Estimates for ideal, clean interfaces

PtAl (110)/InP (110) interface by estimated r2SCAN+rVV10 (remark: this method failed a lab check: work of separation) -> interface separation energy 1.81 J m⁻²
Fm-3m HfN(100) on I4/mmm WSi2(110) by estimated r2SCAN+rVV10 -> interface separation energy 2.71 J m⁻²